formula	space group	system	functional	result
barium chromium oxide Ba2CrO4	I4_1/acd, #142	at 300 K	ML-r2SCAN meta-GGA	lattice thermal conductivity κ_pure of isotopically pure material 2.8 W/m-K
F1 In1 O3 Te1	P2_1/c, #14	-	ML-r2SCAN+rVV10	hole effective mass m_p* 4 mₑ